Surrogate-model predictions

Within ML-HSE06, a nearest-neighbor pair of substitutional N on the O sublattice and Be replacing an Al atom in alpha-Al2O3 is found to have a pair binding energy (Be_Al(0) + N_O(+3) → Be_Al–N_O(+3)) of 2.78 eV.
Cu on the C site paired with a C vacancy with charge +1 in 3C-SiC was studied in surrogate r2SCAN, where its long-range migration barrier equals 4.87 eV.
Be on Si's site next to a vacancy of Ge in SiGe, ordered as zinc blende (the real alloy is random) was studied in ML-HSE06, where its complex binding energy for total charge -2 equals 0.59 eV.
Within ML-HSE06, the P_O-Si_Hf pair in HfO2 (Pca21) (remark: shallow levels aren't counted) is found to have a position of the +5/+3 level above the VBM of 2.15 eV.
W substituting for Ga immediately neighbouring an extra Cu atom between lattice sites in wurtzite GaN (P63mc) was studied in estimated HSE06, where its binding energy (positive if they attract) (W_Ga(0) + Cu_i(+1) + e⁻ → W_Ga–Cu_i(0)) equals 1.33 eV.
Within ML-estimated HSE06, Cd replacing a Si atom next to the Si vacancy in α-quartz SiO2 (P3221) is found to have a binding energy (positive if they attract) (Cd_Si(-2) + v_Si(-4) → Cd_Si–v_Si(-6)) of -2.51 eV.
Within estimated HSE06, the Zr monovacancy in the first coordination shell of the Al_Zr substitutional defect in monoclinic ZrO2 (P21/c) (remark: shallow levels aren't counted) is found to have a location of ε(-3/-5) above the valence band edge of 2.31 eV.
Y on In's site next to a vacancy of In in bixbyite In2O3 was studied in estimated HSE06 (remark: shallow levels aren't counted), where its transition level above valence band (0/-3) equals 2.14 eV.